Learned estimates of DFT results (not first-principles results):

Task: estimate the ML-PBEsol result for MgCe3Na6Sb4N2 (P6/mmm, hexagonal).
Answer: estimated Eg 0.00 eV

Task: estimate the ML-r2SCAN result for Co2VTa3 (P4/mmm, tetragonal).
Answer: estimated Eg 0.00 eV

Q: What does ML-r2SCAN give for Ir2Y (P4_132, cubic)?
A: The estimated Eg is 0.00 eV.

Task: estimate the ML-r2SCAN+rVV10 result for Y3CBi2 (Immm, orthorhombic).
Answer: estimated Eg 0.00 eV